Calculated results with some random noise added

approximate HSE06 run on monoclinic HfO2, Nb-on-Hf substitution in the first coordination shell of Ba substituting for Hf finished: -2/-3 thermodynamic level below the CBM = 0.85 eV